compound & space group & case & theory & remark & result \\
\hline
triclinic CuP$_{10}$ & P-1 & Se$_\text{P}$ center & ML-HSE & further charges may be stable & (0/1-) thermodynamic transition level above the valence band edge 1.51 eV \\
P-3m1 SiTe2(0001) on Pna21 LiB3O5(100) & - & - & ML-r2SCAN+rVV10 with HSE06 band edges & this method failed a lab check & Schottky barrier Φ$_n$ 3.99 eV \\
In0.25Ga0.75N/Mg0.125Zn0.875O on ZnO(0001) & - & - & ML-HSE06 + spin-orbit coupling & this method failed a lab check & hole barrier from In$_{0.25}$Ga$_{0.75}$N into Mg$_{0.125}$Zn$_{0.875}$O 0.26 eV \\
Zr6SiSn2C3 & P63/mmc & (0001) surface & ML-r²SCAN & - & r²SCAN ΔE$_{ads}$(F) -3.20 eV \\
amorphous Zr$_{0.6}$Sc$_{0.4}$O$_{1.8}$ on a GaN substrate & - & - & ML-r2SCAN with hybrid band edges & a learned potential made the glass; this method failed a lab check & conduction band offset (Zr$_{0.6}$Sc$_{0.4}$O$_{1.8}$ minus GaN) 1.47 eV \\
Ba2Sr7Sb10Au8 & I41md & (116) surface & ML-r²SCAN & - & surface energy per unit area 0.59 J m-2 \\
hexagonal KSb$_4$O$_6$I & P6/mmm & - & ML-r2SCAN and r2SCAN+rVV10 & - & static dielectric constant 15.7 \\
hexagonal Sr$_3$GeI$_2$ & P6 & - & ML-r2SCAN+rVV10 & - & estimated energy band gap 0.82 eV \\